Surrogate-model predictions for known or invented materials (not calculations).

Within an ML model of a learned potential, amorphous Ge$_{41}$S$_{30}$Sb$_{12}$Si$_9$Ga$_8$ is found to have a dens. of 4.05 g/cm3.